Approximate values from a learned model for possibly hypothetical materials (not calculations)

interface between K(110) and YF$_{3}$(010)
functional: ML-r²SCAN+rVV10
remark: this method failed a lab check
reversible work per unit area to separate the interface into two free surfaces: 0.24 J/m²

Y$_{4}$Al$_{3}$O$_{10}$ (I4/mmm), (103) surface plane
functional: ML-r²SCAN+rVV10
electron work function: 3.12 eV

amorphous Si58Gd34La8 oxide
functional: ML-r2SCAN meta-GGA
remark: a learned potential made the glass
estimated band gap E$_{g}$ including band-tail states: 4.47 eV

Ca$_{2}$AuP (R3m)
functional: ML-r²SCAN+rVV10
estimated band gap: 0.69 eV

Ir$_{2}$AsO$_{5}$ (C2/m)
functional: ML-r2SCAN meta-GGA
formation energy: -0.85 eV per atom

Ga$_{6}$As$_{4}$O$_{15}$ (P$\bar{1}$), (010) surface plane
functional: ML-r2SCAN meta-GGA
IP: 6.61 eV

ScPd$_{2}$Mg (Fm$\bar{3}$m)
functional: ML-r2SCAN meta-GGA
intrinsic resistivity at 300 K: 9.9 micro-ohm cm

SrAlTaO$_{5}$ (C2/c), Ta-site Fe (Fe$_{\mathrm{Ta}}$), at the chemical potential limit most favorable to the defect
functional: ML-r²SCAN with HSE06 band edges
remark: further charges may be stable
E$_{form}$ (E$_{F}$ at midgap): 1.05 eV

(B$_{3}$P$_{4}$H$_{16}$)(BF$_{4}$) (Cc), (010) surface plane
functional: ML-r²SCAN+rVV10
IP: 7.29 eV

amorphous Si50Nd25Y25 oxide
functional: an ML model of a learned potential
density: 4.18 g/cc

Hf$_{2}$Cu/4H-SiC(000$\bar{1}$) Schottky junction
functional: ML-r2SCAN meta-GGA
interfacial energy: 0.98 J/m²

In$_{0.375}$Ga$_{0.625}$As$_{0.375}$P$_{0.625}$/AlSb heterojunction, strained to GaAs (001)
functional: ML-HSE06+SOC
remark: this method failed a lab check
conduction band step from In$_{0.375}$Ga$_{0.625}$As$_{0.375}$P$_{0.625}$ to AlSb: -0.01 eV